Surrogate-model predictions for real and hypothetical materials (not first-principles results)

Calculations on Sn in dilute solid solution in titanium in P6_3/mmc with ML-DFT (r2SCAN) yield a solution enthalpy referenced to the pure solute element of -1.10 eV. Calculations on tantalum indium carbide (Ta2InC) in P6_3/mmc with ML-DFT (PBEsol) yield an electrical resistivity at 300 K of 17.2 micro-ohm cm. With an ML model of a dielectric-dependent hybrid + SOC, we obtain for the β-AlGaO3/β-(Al0.375Ga0.625)2O3 heterojunction on β-Al0.75In0.25GaO3(010) (remark: this method failed a lab check) a ΔE_c (β-Al0.75Ga1.25O3 relative to β-AlGaO3) of -0.31 eV. With ML-hybrid DFT (HSE06), we obtain for the Te vacancy in ordered Mg0.2Hg0.8Te in I-4m2 (remark: further charges may be stable) a (+1/0) thermodynamic transition level above the valence band edge of 0.42 eV. Calculations on the FeB4/AlGaAs2(110) interface with ML-DFT (r2SCAN) yield an interface energy E_int of 1.78 J m⁻². Calculations on mercury ruthenium bromide (HgRuBr6) in C2/m with ML-r²SCAN+rVV10 yield a hole effective mass m_p* of 2.50 m₀. With ML-DFT (r2SCAN), we obtain for yttrium palladium gold oxide (Y2PdAuO6) in P2_1/c an electron effective mass m* of 2.65 m₀. With ML-DFT (r2SCAN), we obtain for AgSi in Immm an electrical resistivity at 300 K of 14.5 micro-ohm cm. With ML-r²SCAN+rVV10, we obtain for the SiC2N4(110)/BAsO4(100) interface (remark: this method failed a lab check) a work of separation of 0.76 J m⁻². Calculations on F48 Se7 W1 in Im-3m with ML-hybrid DFT (HSE06) yield a predicted E_gap of 6.20 eV. Calculations on the (110) surface of TaAl3 in Pm-3n with ML-DFT (r2SCAN) yield a workfunction of 4.22 eV. With ML-DFT (PBEsol), we obtain for vanadium monoboride in Cmcm a bulk elastic modulus of 295 GPa. Calculations on TcSO6F in P21/c with ML-r²SCAN+rVV10 yield a hole effective mass m_p* of 12.8 m₀. Calculations on Cr1 F1 Mn3 O23 Se8 in P1 with ML-hybrid DFT (HSE06) yield a predicted E_gap of 2.09 eV. With ML-DFT (r2SCAN), we obtain for titanium gallium nitride (Ti10Ga6N) in P-31m (remark: without LO-TO splitting) a highest-frequency Γ mode without LO–TO splitting of 485 cm-1. Calculations on the (121) surface plane of palladium monogermanide in Pmmn with ML-DFT (r2SCAN) yield a workfunction of 4.72 eV. Calculations on a N-on-Zr antisite defect in magnesium aluminum zirconium nitride (MgAl2ZrN4) in Pc with ML-r²SCAN with HSE06 band edges (remark: further charges may be stable) yield a (0/-1) thermodynamic transition level above the valence band edge of 2.47 eV. With ML-r²SCAN+rVV10, we obtain for the AgCu2PS4(010)/ThNiSn(110) interface (remark: this method failed a lab check) a work of separation of 1.68 J m⁻². With ML-r²SCAN+rVV10, without spin-orbit coupling, over all directions, we obtain for radium cadmium sulfide (Ra2CdS3) in Pnma an electron effective mass m* of 0.32 m₀. With ML-r²SCAN+rVV10 with HSE06 band edges, we obtain for the Rb vacancy in rubidium cadmium antimonide (RbCdSb) in P4/nmm (at the allowed chemical potentials that minimize its formation energy) (remark: further charges may be stable) a ΔH_f (E_F = E_VBM + E_g/2) of 0.49 eV. Calculations on the In0.25Ga0.75As0.0625Sb0.9375/In0.75Al0.25As0.5Sb0.5 heterojunction on InAs(001) with ML-HSE06 + SOC (remark: this method failed a lab check) yield a ΔE_v (In0.25Ga0.75As0.0625Sb0.9375 relative to In0.75Al0.25As0.5Sb0.5) of 0.35 eV. With ML-DFT (r2SCAN), we obtain for the Ir-Pd-Pt compound IrPd4Pt3 in P4/mmm a formation enthalpy of 0.03 eV per atom. With ML-DFT (r2SCAN), we obtain for the (11-20) surface plane of Ba-Mg-Ga compound BaMg3Ga2 in P6/mmm a workfunction of 3.20 eV. Calculations on Hf2V2O9 in Cmce with ML-r²SCAN+U yield a shear modulus G of 50 GPa. With ML-DFT (r2SCAN), we obtain for Y3AsSe6 in Cmc21 a hole effective mass m_p* of 1.00 m₀. With ML-GW (G₀W₀@r²SCAN), we obtain for F1 P1 Sr1 Zn1 in P4/nmm a predicted E_gap of 2.05 eV. With ML-r²SCAN+rVV10, we obtain for Li3Pr2Ag3Te3Se3 in P4/nmm a hole effective mass m_p* of 0.46 m₀. With an ML model of a learned potential, we obtain for amorphous 96SiO2-4MgO (mol%) a density of 2.19 g/cm^3. With ML-DFT (r2SCAN), we obtain for the (010) surface plane of S3 Si1 Te1 Th1 in C2 a surface energy per unit area of 0.35 J m⁻². Calculations on the (11-20) surface plane of zirconium vanadate in R-3 with ML-DFT (r2SCAN) yield an ionization potential (IP) of 8.52 eV. Calculations on the YGa2(0001)/Ge(111) contact with ML-r²SCAN+rVV10 with HSE06 band edges (remark: this method failed a lab check) yield a Schottky barrier height for electrons of 0.48 eV. With ML-r²SCAN with HSE06 band edges, we obtain for the TiP/O-terminated diamond(100) interface (remark: this method failed a lab check) a Schottky barrier height for electrons of 3.10 eV.